Surrogate-model predictions for possibly hypothetical materials (not calculations)

amorphous Ta67La18Al15 by ML-r2SCAN (remark: a learned potential made the glass; the modulus is about 15% above a fully relaxed glass's) -> Young's modulus (Y) 85 GPa
melt-quenched amorphous HfO₂–Al₂O₃–B₂O₃–TiO₂ (68.3 mol% HfO₂, 15.5 mol% Al₂O₃, 8.7 mol% B₂O₃, 7.5 mol% TiO₂) by ML-r²SCAN+rVV10 (remark: a learned potential made the glass) -> Young's modulus (Y) 137 GPa
melt-quenched amorphous Sn₇Te₄₁Se₅₂ (at.%) by ML-r²SCAN+rVV10 (remark: a learned potential made the glass) -> Young's modulus (Y) 16.8 GPa
amorphous Al43As35Ta13B9 oxynitride with 16% N by ML-r²SCAN+rVV10 (remark: a learned potential made the glass) -> Young's modulus (Y) 100 GPa